Estimated by a model fitted to DFT

We ran ML-hybrid DFT (HSE06) on a nearest-neighbor Zn_Ge–Zn_Ge pair in α-Ge and found that its E_bind (energy cost of separating the pair) for Zn_Ge (q = -2) + Zn_Ge (q = -2) + h⁺ -> (Zn_Ge-Zn_Ge) (q = -3) is -0.75 eV.

When a nearest-neighbor Ge_Ti–V_Ti pair in anatase TiO2 (I4_1/amd) is calculated with surrogate hybrid DFT (HSE06), the E_bind (energy cost of separating the pair) for Ge_Ti (q = 0) + V_Ti (q = 0) + h⁺ -> (Ge_Ti-V_Ti) (q = +1) is 0.64 eV.

We ran ML-DFT (r2SCAN) on Mn_i diffusion in cubic Cu2O (Pn-3m) (cuprite, +4 charge state) and found that its migration barrier is 0.69 eV.

When a nearest-neighbor Ag_Si–Se_Si pair in c-Si is calculated with ML-hybrid DFT (HSE06), the E_bind (energy cost of separating the pair) for E_F at midgap is 1.91 eV.

When a nearest-neighbor Al_W–La_W pair in 2H-WSe2 is calculated with ML-hybrid DFT (HSE06), the E_bind (energy cost of separating the pair) for Al_W (q = 0) + La_W (q = 0) -> (Al_W-La_W) (q = 0) is 1.37 eV.

We ran surrogate hybrid DFT (HSE06) on a nearest-neighbor K_Ga–Mg_Ga pair in monoclinic Ga2O3 and found that its E_bind (energy cost of separating the pair) for Fermi level at the host's own trapped hole's level is 0.72 eV.

We ran ML-estimated hybrid DFT (HSE06) on a nearest-neighbor B_Be–Ta_Be pair in wurtzite BeO (P6_3mc) (remark: shallow levels aren't counted) and found that its charge-state transition level (+2/0) referenced to the VBM is 6.11 eV.

We ran ML-DFT (r2SCAN) on vacancy-assisted diffusion of substitutional manganese on carbon sites in rock salt TaC (Fm-3m) and found that its migration barrier is 4.12 eV.